interface of Al0.375In0.625As with Al0.125Ga0.875As0.6875Sb0.3125 on a (001) GaAs substrate by ML-HSE06 with spin–orbit coupling (remark: this method failed a lab check) -> band offset CBM(Al0.125Ga0.875As0.6875Sb0.3125) − CBM(In0.625Al0.375As) 0.24 eV
interface of Cd0.4375Mg0.5625S0.875Te0.125 with Cd0.125Mg0.875Se0.4375Te0.5625 on a (001) Zn0.25Cd0.75Se substrate by ML-HSE06 with spin–orbit coupling (remark: this method failed a lab check) -> band offset CBM(Cd0.125Mg0.875Se0.4375Te0.5625) − CBM(Cd0.4375Mg0.5625S0.875Te0.125) 0.64 eV
AlSb/In0.125Ga0.875As on GaAs(001) by ML-HSE06 with spin–orbit coupling (remark: this method failed a lab check) -> band offset CBM(In0.125Ga0.875As) − CBM(AlSb) -0.10 eV
interface of Si with Si0.8125Ge0.125Sn0.0625 on a (110) Si0.75Ge0.25 substrate by ML-HSE06 with spin–orbit coupling (remark: this method failed a lab check) -> band offset CBM(Si0.8125Ge0.125Sn0.0625) − CBM(Si) 0.04 eV
interface of GaP0.9375As0.0625 with Al0.6875In0.3125P on a (001) GaAs substrate by ML-HSE06 with spin–orbit coupling (remark: this method failed a lab check) -> band offset CBM(In0.3125Al0.6875P) − CBM(GaAs0.0625P0.9375) -0.06 eV
GaAs/Zn0.375Cd0.1875Mg0.4375Se on Zn0.6875Cd0.3125Se(001) by ML-HSE06 with spin–orbit coupling (remark: this method failed a lab check) -> band offset CBM(Zn0.375Cd0.1875Mg0.4375Se) − CBM(GaAs) 0.25 eV
AlAs0.125Sb0.875/In0.0625Ga0.9375Sb on InAs(001) by ML-HSE06 with spin–orbit coupling (remark: this method failed a lab check) -> band offset CBM(In0.0625Ga0.9375Sb) − CBM(AlAs0.125Sb0.875) -0.42 eV
interface of ZnTe0.25Se0.75 with Cd0.1875Zn0.8125Se on a (001) InP substrate by ML-HSE06 with spin–orbit coupling (remark: this method failed a lab check) -> band offset CBM(Zn0.8125Cd0.1875Se) − CBM(ZnSe0.75Te0.25) -0.24 eV
interface of Cd0.8125Zn0.1875Se with Al0.1875In0.8125P on a (001) InP substrate by ML-HSE06 with spin–orbit coupling (remark: this method failed a lab check) -> band offset CBM(In0.8125Al0.1875P) − CBM(Zn0.1875Cd0.8125Se) 0.51 eV
GaAs0.9375P0.0625/GaSb on Zn0.625Cd0.375Se(001) by ML-HSE06 with spin–orbit coupling (remark: this method failed a lab check) -> band offset CBM(GaSb) − CBM(GaAs0.9375P0.0625) 0.52 eV
interface of Ge0.3125Si0.6875 with Sn0.09375Si0.90625 on a (001) GaP substrate by ML-HSE06 with spin–orbit coupling (remark: this method failed a lab check) -> band offset CBM(Si0.90625Sn0.09375) − CBM(Si0.6875Ge0.3125) -0.21 eV
interface of Al0.4375In0.5625P with GaAs on a (001) InP substrate by ML-HSE06 with spin–orbit coupling (remark: this method failed a lab check) -> band offset CBM(GaAs) − CBM(In0.5625Al0.4375P) -0.46 eV
interface of Ga0.0625In0.9375P with Al0.625In0.375Sb on a (001) GaSb substrate by ML-HSE06 with spin–orbit coupling (remark: this method failed a lab check) -> band offset CBM(In0.375Al0.625Sb) − CBM(In0.9375Ga0.0625P) 0.97 eV
interface of Ge0.75Si0.25 with GaAs0.8125P0.0625Sb0.125 on a (110) Al0.25Ga0.75As substrate by ML-HSE06 with spin–orbit coupling (remark: this method failed a lab check) -> band offset CBM(GaAs0.8125P0.0625Sb0.125) − CBM(Si0.25Ge0.75) 0.05 eV
In0.1875Ga0.8125As/MgS on GaAs(001) by ML-HSE06 with spin–orbit coupling (remark: this method failed a lab check) -> band offset CBM(MgS) − CBM(In0.1875Ga0.8125As) 0.76 eV
interface of AlP0.125As0.875 with Al0.4375Ga0.5625As0.5625P0.4375 on a (001) AlP0.625Sb0.375 substrate by ML-HSE06 with spin–orbit coupling (remark: this method failed a lab check) -> band offset CBM(Al0.4375Ga0.5625As0.5625P0.4375) − CBM(AlAs0.875P0.125) 0.11 eV
interface of CdTe with HgTe on a (001) In0.5Al0.5As substrate by ML-HSE06 with spin–orbit coupling (remark: this method failed a lab check) -> band offset CBM(HgTe) − CBM(CdTe) -0.70 eV
interface of ZnO with Al0.875In0.125N on a (0001) ZnO substrate by ML-HSE06 with spin–orbit coupling (remark: this method failed a lab check) -> band offset CBM(In0.125Al0.875N) − CBM(ZnO) 1.02 eV
interface of Ga0.625Al0.375Sb with In0.9375Al0.0625As0.875Sb0.125 on a (110) InAs substrate by ML-HSE06 with spin–orbit coupling (remark: this method failed a lab check) -> band offset CBM(In0.9375Al0.0625As0.875Sb0.125) − CBM(Al0.375Ga0.625Sb) -1.12 eV
interface of GaP0.5625As0.4375 with GaP0.9375As0.0625 on a (110) Al0.125Ga0.875P substrate by ML-HSE06 with spin–orbit coupling (remark: this method failed a lab check) -> band offset CBM(GaAs0.0625P0.9375) − CBM(GaAs0.4375P0.5625) 0.09 eV
interface of Sn0.125Si0.875 with Ge0.0625Si0.9375 on a (001) Si substrate by ML-HSE06 with spin–orbit coupling (remark: this method failed a lab check) -> band offset CBM(Si0.9375Ge0.0625) − CBM(Si0.875Sn0.125) 0.05 eV
interface of In0.5Ga0.5As0.3125P0.6875 with AlSb0.1875As0.8125 on a (001) GaAs substrate by ML-HSE06 with spin–orbit coupling (remark: this method failed a lab check) -> band offset CBM(AlAs0.8125Sb0.1875) − CBM(In0.5Ga0.5As0.3125P0.6875) 0.06 eV
interface of In0.125Al0.5Ga0.375As with GaSb0.5625As0.4375 on a (110) InP substrate by ML-HSE06 with spin–orbit coupling (remark: this method failed a lab check) -> band offset CBM(GaAs0.4375Sb0.5625) − CBM(In0.125Al0.5Ga0.375As) 0.06 eV
interface of InP with Al0.5In0.5As on a (001) GaAs substrate by ML-HSE06 with spin–orbit coupling (remark: this method failed a lab check) -> band offset CBM(In0.5Al0.5As) − CBM(InP) 0.29 eV